Estimates for ideal, clean interfaces

According to ML-predicted r2SCAN+rVV10, Fm-3m YH2(111) on R-3m Cs2O(0001) (remark: this method failed a lab check: work of separation) has a work of interfacial separation of 0.32 J/m². At the ML-predicted r2SCAN+rVV10 level, P4/mmm Sr2Nb5O9(001) on P4/mmm NbRu(101) shows a work of interfacial separation of 2.16 J/m². According to ML-predicted r2SCAN+rVV10, LaSe(100) [Fm3̄m] grown on Ni₂In₃(011̄1) [P3̄m1] has a work of interfacial separation of 1.31 J/m². According to ML-predicted r2SCAN+rVV10, a film of V(110) on OsO₂(110) (remark: this method has passed no lab check, and failed one on pairs that react) has a work of separation (WoS) of 5.2 J/m². According to ML-predicted r2SCAN+rVV10, ScNi₂(100) [Fd3̄m] grown on Co₂FeGa(111) [Fm3̄m] has a work of interfacial separation of 4.66 J/m². According to ML-predicted r2SCAN+rVV10, W(110) [Im3̄m] grown on WSi₂(101) [I4/mmm] has a work of interfacial separation of 4.57 J/m². According to ML-predicted r2SCAN+rVV10, HfSi₂(021) [Cmcm] grown on Tm(101̄0) [P6₃/mmc] has a work of interfacial separation of 3.31 J/m². At the ML-predicted r2SCAN+rVV10 level, Co(0001) [P6₃/mmc] grown on ZnS(0001)A [P6₃mc] (remark: this method failed a lab check: work of separation) shows a work of interfacial separation of 1.55 J/m². At the ML-predicted r2SCAN+rVV10 level, Al(001) on BeAl2O4(100) (olivine structure) (remark: this method failed a lab check: a work of adhesion's change between two substrates) shows a work of separation (WoS) of 1.65 J/m². According to ML-predicted r2SCAN+rVV10, Co(101̄1) [P6₃/mmc] grown on Ni₂Ge(101) [Pnma] has a work of interfacial separation of 4.12 J/m². At the ML-predicted r2SCAN+rVV10 level, SmRh(111) [Pm3̄m] grown on Ni₂Si(101) [Pnma] shows a work of interfacial separation of 3.51 J/m². At the ML-predicted r2SCAN+rVV10 level, a film of TiN(001) on WSi₂(110) (remark: this method has passed no lab check, and failed one on pairs that react) shows a work of separation (WoS) of 2.02 J/m². At the ML-predicted r2SCAN+rVV10 level, PtTe(0001) [R3̄m] grown on Mg(0001) [P6₃/mmc] shows a work of interfacial separation of 0.96 J/m². At the ML-predicted r2SCAN+rVV10 level, K(111) [Im3̄m] grown on Tm(0001) [P6₃/mmc] shows a work of interfacial separation of 0.75 J/m². At the ML-predicted r2SCAN+rVV10 level, NbPd₃(101) [I4/mmm] grown on KNdS₂(0001) [R3̄m] (remark: this method failed a lab check: work of separation) shows a work of interfacial separation of 0.65 J/m². At the ML-predicted r2SCAN+rVV10 level, Al(111) on WSi2(001) (molybdenum disilicide structure) (remark: this method has passed no lab check, and failed one on pairs that react) shows a work of separation (WoS) of 2.51 J/m².